Learned estimates of DFT results.

## Cs3Ti2Cu3Bi2WO13 (space group Cc)
ML-r²SCAN+rVV10 results
distance to the next conduction band: 0.1 eV

## P4/mmm TiAl(101) on Im-3m Fe(110)
ML-r²SCAN+rVV10 results
contact potential: -0.6 eV